crystal	theory	interface energy [J/m2]
Pd2B/Si(111), with F segregation	ML-DFT (r2SCAN)	-0.94
YIr2 on Ga2AsP(110)	ML-DFT (r2SCAN)	0.37
VP4 on InP(001)	ML-DFT (r2SCAN)	1.06
La5Si3/AlGaN2(10-10)	ML-DFT (r2SCAN)	0.16
Mo2S3 on ZnS(110)	ML-DFT (r2SCAN)	0.89
Rh on 3C-SiC(110)	ML-DFT (r2SCAN)	0.71
Rh2P/AlGaN2(0001)	ML-DFT (r2SCAN)	1.95
MoPt2Si3 on Cd2SeTe(110)	ML-DFT (r2SCAN)	0.91
HfB2/ZnS(001)	ML-DFT (r2SCAN)	0.90
Nb5Si3 on Ga2AsP(001)	ML-DFT (r2SCAN)	1.04
PdSi on AlN(0001)	ML-DFT (r2SCAN)	1.74
Cu3Se2/AlGaN2(10-10)	ML-DFT (r2SCAN)	1.61
Nb3Te/H-terminated diamond(111)	ML-DFT (r2SCAN)	0.22
PdGa5/InAlP2(001)	ML-DFT (r2SCAN)	0.37
YCu5/InGaAs2(001)	ML-DFT (r2SCAN)	0.01
HfPd3/Si(111), with B segregation	ML-DFT (r2SCAN)	0.96
PdSb2/BP(110)	ML-DFT (r2SCAN)	1.80
Mg3La on c-BN(001)	ML-DFT (r2SCAN)	2.69
V5Si3/SiGe(100)	ML-DFT (r2SCAN)	1.68
HfNi2Ga on InP(001)	ML-DFT (r2SCAN)	0.19
PdSn/Si(111), with S segregation	ML-DFT (r2SCAN)	0.45
ErZn12 on AlN(0001)	ML-DFT (r2SCAN)	1.82
Mg2Au on AlN(10-10)	ML-DFT (r2SCAN)	1.65
LaB6 on CdTe(001)	ML-DFT (r2SCAN)	0.82
ZrGa2/AlGaSb2(001)	ML-DFT (r2SCAN)	0.89
V2Ga5/Ge(100)	ML-DFT (r2SCAN)	1.04
ScZn12/AlGaN2(000-1)	ML-DFT (r2SCAN)	1.20
Ag3Sn on H-terminated diamond(001)	ML-DFT (r2SCAN)	0.76
Ti2Pd on AlGaSb2(110)	ML-DFT (r2SCAN)	0.41
VIr3/CdS(10-10)	ML-DFT (r2SCAN)	1.53
Ni3Ge/BAs(001)	ML-DFT (r2SCAN)	1.06
SrGe/Ga2AsP(110)	ML-DFT (r2SCAN)	-0.12